compound & space group & case & method & remark & transition level above valence band (+1/0) [eV] \\
\hline
RbGdSeS & R3m & Rb on Se's site & ML-r2SCAN+rVV10 with HSE06 band edges & further charges may be stable & 2.48 \\
La₃SnGeSe₇ & P6₃, No. 173 & Sn antisite on the La site & ML-HSE06 hybrid DFT & further charges may be stable & 0.23 \\
MgCd7Ag16Ge8Te8Se24 & C2 & Tb on Cd's site & ML-DD-RSH-CAM & further charges may be stable; 4f levels left out & 1.19 \\
Y₃GaS₆ & Cmc2₁, No. 36 & Si at the Ga position & ML-r2SCAN with HSE06 band edges & further charges may be stable & 2.77 \\
Ca4Al6O13 & I-43m & Cl on O's site & ML-r2SCAN with HSE06 band edges & further charges may be stable & 5.19 \\
NaTbSe2 & R-3m & interstitial Na & ML-r2SCAN+rVV10 with HSE06 band edges & further charges may be stable; 4f levels left out & 2.56 \\
YAl3As4 & Cm & As vacancy & ML-DD-RSH-CAM & further charges may be stable & 1.25 \\
In₂Ti₂O₇ & C2/m, No. 12 & Nb at the Ti position & ML-HSE06 hybrid DFT & further charges may be stable & 4.19 \\
Ca₂Ti₃O₈ & C2/m, No. 12 & H interstitial & ML-HSE06 hybrid DFT & further charges may be stable & 3.82 \\
Sm₂HfS₅ & Pnma, No. 62 & Hf antisite on the S site & ML-DD-RSH-CAM & further charges may be stable; 4f levels left out & 1.92 \\
Mg₃WO₆ & R-3, No. 148 & H interstitial & ML-HSE06 hybrid DFT & further charges may be stable & 3.83 \\
TlLaSe₂ & Fd-3m, No. 227 & F at the Se position & ML-r2SCAN+rVV10 with HSE06 band edges & further charges may be stable & 1.68 \\